Provenance: each value below was estimated by a machine-learned model emulating the named method, and none was calculated or measured. Some random noise has been added.

The ML-HSE value of the trap binding energy (last interstitial only, all species neutral, positive if trapped) for an extra Ag atom between lattice sites added to a cluster of four As substituted next to a vacancy in diamond cubic Si (Fd-3m) is about 3.1 eV.
ML-HSE predicts the E_bind for neutral pair from neutral constituents (> 0 is attractive) for a pair made of Br incorporated on the Si sublattice and Bi incorporated on the Si sublattice in zinc-blende SiGe (long-range-ordered alloy) to be 0.8 eV.
If you need the association energy (energy released on pairing) for neutral pair from neutral constituents for nitrogen substituting for silicon paired with a boron interstitial defect in zinc-blende SiGe (F-43m, ordered alloy), ML-HSE gives 3.6 eV.
Checked the ML-HSE full dissociation energy (cost of separating the cluster into a vacancy and individual dopants, all neutral) for the vacancy-dopant cluster In2Be2V in diamond-cubic germanium and got 3.34 eV.
Property: cumulative binding energy; system: the vacancy-centred In2BiV cluster in Si (remark: all defects neutral); ML-HSE value: 5.2 eV.
Here the cluster binding energy (isolated neutral vacancy and dopants minus the neutral cluster) for a vacancy whose nearest neighbours include one Se and one S in diamond cubic Si (Fd-3m) is given by ML-HSE as 5.8 eV.
For reference, the ML-HSE interstitial binding energy (relative to the existing neutral cluster and a distant neutral interstitial, positive if bound) for the defect in Si-I made by adding the Ag interstitial to the C4V complex is about 3.7 eV.
At the ML-HSE level, the cumulative binding energy for the vacancy-centred C3V cluster in silicon (remark: all defects neutral) is 1.12 eV.
For the attachment energy (one extra neutral interstitial joining a neutral cluster, positive if bound) of diamond-cubic Ge (No. 227) containing the C interstitial attached to the vacancy-dopant cluster Ga3V, ML-HSE yields 5.4 eV.
Note on a substitutional Cl atom complexed with a substitutional Mo atom in Ge: association energy for neutral defects (> 0 is attractive) with ML-HSE is about 1.8 eV.
